Estimated by a model fitted to DFT

Compound	Functional	Remark	Interfacial work of separation [J m⁻²]
P4/mmm NbIr(100) grown on P63/mmc Zn(10-10)	ML-r2SCAN+rVV10	-	3.72
Ce(001) bonded to MoO2(010) (tugarinovite type)	ML-r2SCAN+rVV10	this method has passed no lab check, and failed one on pairs that react	3.23
P63/mmc Zn(0001) grown on R3m MoS2(0001)	ML-r2SCAN+rVV10	this method failed a lab check: work of separation	0.41
P4/nmm ZrSiSe(001) grown on I4mm BaSrTi2O6(110) [perovskite (100)]	ML-r2SCAN+rVV10	this method failed a lab check: work of separation	0.53
Fm-3m Co2MnGe(100) grown on P6/mmm YSi2(10-10)	ML-r2SCAN+rVV10	-	4.78
Pnma TlAgTe(001) grown on Pnma SrCaGe(100)	ML-r2SCAN+rVV10	-	1.3
Pm-3m CoAl(110) grown on P63/mmc ZrNi3(10-10)	ML-r2SCAN+rVV10	-	4.13
P63/mmc Zr(10-10) grown on I-42d CuAlSe2(101)	ML-r2SCAN+rVV10	this method failed a lab check: work of separation	2.27
P6/mmm NbAu2(10-10) grown on Fm-3m Co2FeAl(111)	ML-r2SCAN+rVV10	-	5.41
P63mc MoN(11-20) grown on Fm-3m Ca(110)	ML-r2SCAN+rVV10	-	2.09
P63/mmc RhTe(10-11) grown on P63mc PbI2(0001)	ML-r2SCAN+rVV10	this method failed a lab check: work of separation	0.29
P63/mmc Cr2AlC(0001) grown on C2/c SnNb2O6(100)	ML-r2SCAN+rVV10	this method failed a lab check: work of separation	1.52
Immm Nb3B4(001) grown on Pm-3m LuMg(111)	ML-r2SCAN+rVV10	-	3.23
Pnma PbCl2(001) grown on Fm-3m SnTe(111)	ML-r2SCAN+rVV10	-	0.37
Pnma NdBO3(100) grown on Pnma SrCaSi(001)	ML-r2SCAN+rVV10	-	1.45
R-3m RbErO2(10-14) grown on R-3m CdCN2(01-12)	ML-r2SCAN+rVV10	-	0.8
P63/mmc Ti(0001) grown on Cmcm TiSi2(010)	ML-r2SCAN+rVV10	-	5.1
Pmmn Cu3Al(100) grown on Immm Li2PdO2(011)	ML-r2SCAN+rVV10	this method failed a lab check: work of separation	1.08
Imma BaAg2(011) grown on F-43m LuNiSb(110)	ML-r2SCAN+rVV10	this method failed a lab check: work of separation	1.6
Pmmn Ag3Sn(100) grown on Pm-3m YZn(100)	ML-r2SCAN+rVV10	-	2.32
Be(0001) bonded to Sn-terminated Ti2SnC(0001) (211 MAX type)	ML-r2SCAN+rVV10	this method has passed no lab check, and failed one on pairs that react	1.61
F-43m NbFeSb(110) grown on Fm-3m Li2S(110)	ML-r2SCAN+rVV10	-	1.42
R-3m NaScO2(0001) on Pmc21 AlGaN2(100) [wurtzite (11-20)]	ML-r2SCAN+rVV10	-	0.91
R-3m Tl2O(0001) grown on P-3m1 SrMg2Sb2(0001)	ML-r2SCAN+rVV10	-	0.44
Pm-3m BaSnO3(110) grown on Pna21 ZnCl2(010)	ML-r2SCAN+rVV10	-	1.25
Fm-3m Pt(111) on Fd-3m YIr2(111)	ML-r2SCAN+rVV10	-	4.67
Pt(001) bonded to HfGeO4(112) (scheelite type)	ML-r2SCAN+rVV10	this method failed a lab check: a work of adhesion's change between two substrates	1.69
P63mc BeO(10-10) on R-3m KErS2(10-14)	ML-r2SCAN+rVV10	-	0.83
I4/m Ba2CaWO6(101) on F-43m CdS(110)	ML-r2SCAN+rVV10	-	0.89
P4/nmm SmSF(001) on Pnma Bi2S3(100)	ML-r2SCAN+rVV10	-	0.42
Pna21 BiInO3(110) grown on P-1 Nb2Se9(001)	ML-r2SCAN+rVV10	-	0.59
P6/mmm MgB2(0001) grown on P2/c GdTaO4(001)	ML-r2SCAN+rVV10	this method failed a lab check: work of separation	1.42